Compound; Space group; Method; Predicted band gap [eV]
CsNaCuF6; P-1; ML-HSE06; 2.3
vanadium chromium manganese germanide VCrMnGe; F-43m; ML-HSE06; 0.0
calcium zinc tin telluride CaZnSnTe₄; Fdd2; ML-HSE06; 1.4
Ba3CaPtO6; R-3c; ML-HSE06; 4.1